Estimates from a network trained on simulations for real and hypothetical materials (not simulated directly).

Q: What does ML-r2SCAN+rVV10 shifted to the HSE06 gap give for PaScSe4 [C2/m]?
A: The absorption coefficient at 589 nm from direct transitions is 0.1 per μm.

Task: estimate the ML-r2SCAN and HSE06 result for Rh2Cu2O5 [Pna2_1].
Answer: electronic zero-frequency reflectivity R(0) 0.206

Q: What does ML-r2SCAN+rVV10 give for orthorhombic HfTe5(010)/tetragonal Ga2Te5(121)?
A: The dipole-induced potential shift at the interface is -0.30 eV.

Task: estimate the ML-r2SCAN result for Sc2Cu3Cd [P63/mmc].
Answer: interband imaginary permittivity ε″ at 0.75 eV 55